Neither calculated nor measured, every value below is a machine-learned model's estimate of what the named method would find. Some random noise has been added.

The entry for Zn_Ge-Mn_i in zinc-blende SiGe (F-43m, ordered mixed crystal) records the ML-predicted HSE06 binding energy (positive if they attract) (between neutral defects) as 1.6 eV.
We consider an overlayer of Cu(001) on Ta-terminated TaB₂(0001) with oxygen at 1/2 monolayer coverage at the buried interface (remark: this method has passed no lab check, and failed one on pairs that react), for which the ML-predicted r2SCAN+rVV10 work of adhesion (energy per area to part the interface into relaxed surfaces, leaving the impurity where the energy is lower) is 1.8 J m⁻².
Estimated incremental interstitial binding energy for chlorine at an interstitial site held at a vacant site bordered by one B in substitutional positions in α-germanium (remark: all defects neutral) (ML-predicted HSE06): 3.50 eV.
The ML-predicted r2SCAN+rVV10 result for the film-substrate work of separation (including relaxation, with the impurity remaining on the surface where it is more stable) of Ta(110) on Sc₂O₃(110) with chlorine at an areal density of 2.9 nm^-2 between them (remark: this method failed a lab check: a work of adhesion's change between two substrates) is 1.2 J m⁻².
Property: relaxed separation work; system: the Rh(111)/MoN(101̄1) stack with an amount of oxygen equivalent to 0.65 ML between the layers (remark: not checked against measurements); ML-predicted r2SCAN value: 0.63 J m⁻².
ML-predicted HSE06 puts the binding energy (positive if they attract) (between neutral defects) for the Co–Ni complex ($\mathrm{Co_{Be}}$–$\mathrm{Ni_{Be}}$) in bromellite (beryllia) at about 3.1 eV.
Within the ML-predicted HSE06 approximation, the defect-defect binding energy for a defect pair in 1L MoTe₂ with an added sulfur atom on top of the layer next to an adsorbed zirconium atom (remark: all defects neutral) takes the value 2.2 eV.
For Au(111) deposited over boron at an areal density of 11.0 nm^-2 on SnO₂(101) (remark: this method failed a lab check: a work of adhesion's change between two substrates), the ML-predicted r2SCAN+rVV10 impurity-modified work of separation is 1.54 J m⁻².
